Estimates for ideal, clean interfaces

ML-r2SCAN+rVV10 run on I41md NbP(001) on P-6m2 TaN(10-10) finished: work of interfacial separation = 3.73 J/m^2
ML-r2SCAN+rVV10 run on orthorhombic HfSi (110) on a fcc Cu (111) substrate finished: work of interfacial separation = 2.76 J/m^2